{"compound": "tetragonal Y2BeSi2", "space_group": "#127", "method": "ML-DFT (r2SCAN)", "second-order elastic constant C12 [GPa]": 53}
{"compound": "orthorhombic MnAg2PdF12", "space_group": "#64", "method": "ML-DFT (r2SCAN)", "second-order elastic constant C12 [GPa]": 28}
{"compound": "Cs2(C3)Br", "space_group": "P4/mbm", "method": "ML-r²SCAN+rVV10", "second-order elastic constant C12 [GPa]": 19}
{"compound": "hexagonal NbMoAl6", "space_group": "#174", "method": "ML-DFT (r2SCAN)", "second-order elastic constant C12 [GPa]": 90}
{"compound": "InBiSeS2", "space_group": "Cmc21", "method": "ML-r²SCAN+rVV10", "second-order elastic constant C12 [GPa]": 23}
{"compound": "tetragonal C8H8Br2CoN4", "space_group": "#98", "method": "ML-r²SCAN+rVV10", "second-order elastic constant C12 [GPa]": 15}
{"compound": "monoclinic Ca7VMo2P12Pd17", "space_group": "#11", "method": "ML-DFT (r2SCAN)", "second-order elastic constant C12 [GPa]": 91}
{"compound": "triclinic TmWO4Br", "space_group": "#2", "method": "ML-DFT (r2SCAN)", "second-order elastic constant C12 [GPa]": 33}
{"compound": "tetragonal HfFeAl6", "space_group": "#107", "method": "ML-DFT (r2SCAN)", "second-order elastic constant C12 [GPa]": 65}
{"compound": "tetragonal PmPt2B2C", "space_group": "#139", "method": "ML-DFT (r2SCAN)", "second-order elastic constant C12 [GPa]": 179}
{"compound": "tetragonal Li2SiSb", "space_group": "#123", "method": "ML-DFT (r2SCAN)", "second-order elastic constant C12 [GPa]": 39}
{"compound": "tetragonal PdTi2Ir3", "space_group": "#123", "method": "ML-DFT (r2SCAN)", "second-order elastic constant C12 [GPa]": 157}
{"compound": "monoclinic MgCdSe2", "space_group": "#8", "method": "ML-r²SCAN+rVV10 and r²SCAN", "second-order elastic constant C12 [GPa]": 33}
{"compound": "tetragonal Mg8ZnGa2", "space_group": "#139", "method": "ML-DFT (r2SCAN)", "second-order elastic constant C12 [GPa]": 27}
{"compound": "La7BTe2As5", "space_group": "P4/mmm", "method": "ML-r²SCAN+rVV10", "second-order elastic constant C12 [GPa]": 38}
{"compound": "tetragonal Ba2Au4GaIn3", "space_group": "#115", "method": "ML-DFT (r2SCAN)", "second-order elastic constant C12 [GPa]": 38}